crystal	method	conduction offset (film less substrate) [eV]
F-43m NbRuSb(110) on F-43m ZnS(111)B, fit 4	ML-r2SCAN+rVV10 with HSE06 band edges	-0.76
Fm-3m LiI(110) on Fm-3m KCl(100)	ML-r2SCAN+rVV10 with HSE06 band edges	0.45
trigonal SiO2(01-11) with a monoclinic XeF3(10-1) overlayer	ML-r2SCAN+rVV10 with HSE06 band edges	-2.81
trigonal SrMg2N2(0001) with a trigonal MgCl2(0001) overlayer	ML-r2SCAN+rVV10 with HSE06 band edges	-1.42
cubic SrZrO3(100) with a tetragonal Ba2SnO4(001) overlayer	ML-r2SCAN+rVV10 with HSE06 band edges	-0.71
hexagonal MoTe2(0001) with a tetragonal Sr4P2O(001) overlayer	ML-r2SCAN+rVV10 with HSE06 band edges	1.19
monoclinic Cu2SiS3(010) with an orthorhombic LaYO3(100) overlayer	ML-r2SCAN+rVV10 with HSE06 band edges	1.50
cubic ScAuSn(110) with a cubic CuI(110) overlayer, lattice match 2	ML-r2SCAN+rVV10 with HSE06 band edges	1.08
rhombohedral Sb2Te3(0001) with a tetragonal CdZnTe2(112) [zincblende (110)] overlayer	ML-r2SCAN+rVV10 with HSE06 band edges	0.97
rhombohedral MgAl2Se4(0001) with a cubic SrS(100) overlayer	ML-r2SCAN+rVV10 with HSE06 band edges	1.74
cubic GaAs(111)A with a rhombohedral Sr2NBr(0001) overlayer, lattice match 2	ML-r2SCAN+rVV10 with HSE06 band edges	0.64
hexagonal BaNiO3(11-20) with a hexagonal AlN(0001)B overlayer, lattice match 2	ML-r2SCAN+rVV10 with HSE06 band edges	3.48